Estimated by a model fitted to DFT

Ta(110) on C-ended Ti3AlC(001) (antiperovskite structure) by ML-estimated r2SCAN+rVV10 (remark: this method has passed no lab check, and failed one on pairs that react) → work of separation W_sep 4.2 J/m²
P63/mmc Cd(10-11) on P42/mnm FeGa3(101) by ML-estimated r2SCAN+rVV10 (remark: this method failed a lab check: work of separation) → work of separation W_sep 1.88 J/m²
monoclinic BiVO4(110) grown on A-Nd2O3(0001) by ML-estimated r2SCAN+rVV10 → work of separation W_sep 1.11 J/m²
I-4 Cu2ZnGeTe4(001) on P4/nmm LaOCl(001) by ML-estimated r2SCAN+rVV10 → work of separation W_sep 0.38 J/m²
Al(001)–NbN(001) interface by ML-estimated r2SCAN+rVV10 (remark: this method has passed no lab check, and failed one on pairs that react) → work of separation W_sep 1.69 J/m²
tetragonal CoSn2(100) grown on tetragonal SrCu2O2(100) by ML-estimated r2SCAN+rVV10 (remark: this method failed a lab check: work of separation) → work of separation W_sep 1.09 J/m²
tetragonal TiAlN2(001) [rock salt (100)] grown on tetragonal Ba2ZrO4(110) by ML-estimated r2SCAN+rVV10 (remark: this method failed a lab check: work of separation) → work of separation W_sep 1.28 J/m²
Pm-3m FeRh(110) on P4/nmm TaMoN(001) by ML-estimated r2SCAN+rVV10 → work of separation W_sep 2.2 J/m²
orthorhombic FeB(001) grown on orthorhombic PtGe2(101) by ML-estimated r2SCAN+rVV10 → work of separation W_sep 2.61 J/m²
orthorhombic Si2N2O(010) grown on rhombohedral B(10-11) by ML-estimated r2SCAN+rVV10 → work of separation W_sep 4.07 J/m²
hexagonal InN(11-20) grown on B1 MgO(100) by ML-estimated r2SCAN+rVV10 → work of separation W_sep 0.95 J/m²
face-centered cubic Al(111) grown on palmierite-type Ba3P2O8(0001) by ML-estimated r2SCAN+rVV10 (remark: this method failed a lab check: work of separation) → work of separation W_sep 0.32 J/m²
cubic BaO(100) grown on cubic ZnSe(110) by ML-estimated r2SCAN+rVV10 → work of separation W_sep 0.63 J/m²
orthorhombic Ru5Si3(110) grown on tetragonal CdSiAs2(110) by ML-estimated r2SCAN+rVV10 (remark: this method failed a lab check: work of separation) → work of separation W_sep 2.73 J/m²
Fd-3m PrPt2(110) on Fm-3m Ir(110) by ML-estimated r2SCAN+rVV10 → work of separation W_sep 4.7 J/m²
orthorhombic WTe2(001) grown on rhombohedral InSe(0001) by ML-estimated r2SCAN+rVV10 (remark: this method failed a lab check: work of separation) → work of separation W_sep 0.25 J/m²